{"compound": "Er5Si3/β-Ga2O3(100) Schottky contact", "method": "ML-r²SCAN", "interfacial energy [J m-2]": -4.44}
{"compound": "Ba4PdTi3O12", "space_group": "P-1", "method": "ML-r²SCAN", "clamped-ion dielectric permittivity ε(∞)": 5.75}
{"compound": "hexagonal perovskite Ba5Nb4O15(0001) contacted by hexagonal NbAu2(11-20)", "method": "ML-r2SCAN+rVV10 with HSE06 band edges", "remark": "this method failed a lab check", "barrier height ΦBn [eV]": 0.34}
{"compound": "Co10H12Br2CuN4O2", "space_group": "P-1, #2", "method": "ML-HSE", "predicted Eg [eV]": 2.08}